MgSm2TiO6 (R3), temperature: 300 K
functional: ML-r2SCAN
isotopically pure lattice thermal conductivity: 4.1 W/(m K)

Mg4OTe3 (P-43m)
functional: ML-r2SCAN
electronic permittivity: 5.37

Ba2PtH4 (Pmmn)
functional: ML-HSE06
electronic permittivity: 5.86

film of crystalline HfVN2 on amorphous hafnium oxide, interfacial oxygen 2 nm⁻²
functional: ML-r2SCAN
remark: a learned potential made the glass; this method failed a lab check
effective work function: 3.95 eV